A fitted model's guesses for known or invented materials (not first-principles results)

[ML-HSE06 + SOC] In0.25Al0.4375Ga0.3125N/In0.0625Al0.1875Ga0.75N heterostructure on a (10−10) GaN substrate (remark: this method failed a lab check): conduction band lineup (In0.0625Al0.1875Ga0.75N measured from In0.25Al0.4375Ga0.3125N) = 0.22 eV
[ML-HSE06 + SOC] Al0.9375Ga0.0625As0.625P0.375/GaP on GaAs(001) (remark: this method failed a lab check): conduction band lineup (GaP measured from Al0.9375Ga0.0625As0.625P0.375) = 0.06 eV
[ML-HSE06 + SOC] In0.25Al0.6875Ga0.0625N/GaN heterostructure on a (0001) GaN substrate (remark: this method failed a lab check): conduction band lineup (GaN measured from In0.25Al0.6875Ga0.0625N) = -0.04 eV
[ML-HSE06 + SOC] Ge0.71875Si0.28125/GaSb0.9375As0.0625 heterostructure on a (001) In0.25Ga0.75As substrate (remark: this method failed a lab check): conduction band lineup (GaAs0.0625Sb0.9375 measured from Si0.28125Ge0.71875) = 0.41 eV
[ML-HSE06 + SOC] Al0.875In0.125Sb/MgTe0.0625Se0.9375 heterostructure on a (001) AlAs substrate (remark: this method failed a lab check): conduction band lineup (MgSe0.9375Te0.0625 measured from In0.125Al0.875Sb) = 0.20 eV
[ML-HSE06 + SOC] Zn0.75Mg0.25S0.125Se0.875/GaP0.625As0.375 heterostructure on a (110) Ge substrate (remark: this method failed a lab check): conduction band lineup (GaAs0.375P0.625 measured from Zn0.75Mg0.25S0.125Se0.875) = 0.07 eV
[ML-HSE06 + SOC] AlN/In0.0625Al0.3125Ga0.625N on GaN(0001) (remark: this method failed a lab check): conduction band lineup (In0.0625Al0.3125Ga0.625N measured from AlN) = -1.23 eV
[ML-HSE06 + SOC] In0.0625Ga0.9375Sb/Hg0.5Zn0.5Se0.3125Te0.6875 on AlAs0.375Sb0.625(001) (remark: this method failed a lab check): conduction band lineup (Hg0.5Zn0.5Se0.3125Te0.6875 measured from In0.0625Ga0.9375Sb) = -0.55 eV